Neural-network predictions.

Mg2 Rh1 Zn1 (P4/mmm)
functional: ML-r2SCAN meta-GGA
N(EF): 0.33 per eV per atom